Machine-learning estimates.

ML-r²SCAN+rVV10 predicts that Si0.55Al0.45O1.021N0.503 glass (remark: a learned potential made the glass) has an energy of formation of -2.4 eV/atom.
ML-r²SCAN+U+rVV10 gives K3Mn2Br2Cl5 (I4/mmm) a CBM effective mass of 1.7 m_0.
ML-r2SCAN gives Sr2Zn5Al (Cmcm, no. 63) a bulk modulus B0 of 48 GPa.
ML-r²SCAN with hybrid band edges predicts that amorphous Hf0.7Nb0.3O1.84N0.2 on monolayer MoS2 (remark: a learned potential made the glass; this method failed a lab check) has a conduction band offset (insulator relative to the semiconductor) of 1.2 eV.